- monoclinic ZrCuNi2SnSbP3 (P2_1/m, No. 11): ML-r²SCAN bulk modulus 116 GPa
- KTlNiF6 (P-31c): ML-r²SCAN+U bulk modulus 37.4 GPa
- monoclinic La10Se19 (C2, No. 5): ML-r²SCAN bulk modulus 63 GPa
- rhombohedral Cr15Ta16WO88 (R3m, No. 160): ML-r²SCAN bulk modulus 49.2 GPa
- RbY3F10 (Fm-3m): ML-r²SCAN+rVV10 bulk modulus 96 GPa
- tetragonal Ho3TiGa9Co5 (P4/nmm, No. 129): ML-r²SCAN bulk modulus 113 GPa
- orthorhombic Sc2Pd5Cu5 (Pmmm, No. 47): ML-r²SCAN bulk modulus 149 GPa
- tetragonal MgScSi2CN3 (P4/mmm, No. 123): ML-r²SCAN bulk modulus 208 GPa